A fitted model's guesses

1. Be<sub>3</sub>Te<sub>4</sub>Pt<sub>6</sub>Se<sub>14</sub> (P6<sub>3</sub>/mmc): ML-r2SCAN+rVV10 hole effective mass 1.16 mₑ
2. Al<sub>4</sub>GeO<sub>8</sub> (C2/m): ML-r2SCAN hole effective mass 4.5 mₑ
3. PuCsIBr<sub>6</sub> (P-1): ML-r2SCAN+rVV10 hole effective mass 5.3 mₑ
4. CsRbSn<sub>2</sub>As<sub>6</sub>Os (P3m1): ML-r2SCAN+rVV10 hole effective mass 0.81 mₑ
5. C<sub>34</sub>H<sub>32</sub>N<sub>2</sub>Se<sub>2</sub> (P-1): ML-r2SCAN+rVV10 hole effective mass 6.1 mₑ
6. InTa<sub>3</sub>YYb<sub>3</sub>O<sub>15</sub> (P2/m): ML-r2SCAN hole effective mass 7.4 mₑ
7. ScAlAs2O6 (Cm): ML-r2SCAN hole effective mass 2.87 mₑ
8. Hf<sub>2</sub>LaLi<sub>3</sub>S<sub>7</sub> (P-1): ML-r2SCAN hole effective mass 0.97 mₑ
9. InYTe<sub>3</sub> (Ama2): ML-r2SCAN+rVV10 hole effective mass 0.52 mₑ
10. SnN<sub>2</sub>O<sub>6</sub> (P2<sub>1</sub>/c): ML-r2SCAN+U hole effective mass 4.0 mₑ
11. MnZn<sub>4</sub>TeO<sub>4</sub> (I-4): ML-r2SCAN+rVV10, without spin-orbit coupling, averaged at 300 K, over all directions avg. m<sub>h</sub>* 2.71 mₑ
12. Ga<sub>3</sub>LaCaO<sub>7</sub> (P1): ML-r2SCAN hole effective mass 4.3 mₑ
13. Sr<sub>7</sub>GeN<sub>6</sub> (P-62c): ML-r2SCAN hole effective mass 4.2 mₑ
14. LiHgPO4 (P-421m): ML-r2SCAN+rVV10 hole effective mass 2.25 mₑ
15. BiNaGeS<sub>3</sub> (P2<sub>1</sub>/m): ML-r2SCAN+rVV10 hole effective mass 0.94 mₑ
16. C<sub>5</sub>H<sub>6</sub>Cl<sub>3</sub>GeN (P2<sub>1</sub>/c): ML-r2SCAN+rVV10 hole effective mass 3.22 mₑ